Surrogate-model predictions

At the ML-predicted HSE06 level, Mg_Hf–K_i in ferroelectric orthorhombic HfO2 shows a complex binding energy (energy cost of separating the pair) for neutral defects of 5.38 eV.